Estimates for ideal, clean interfaces

ML-predicted r²SCAN+rVV10 predicts that monoclinic ZnAs₂(100) grown on cubic ZnS(100) has an ideal work of separation of 0.72 J/m2.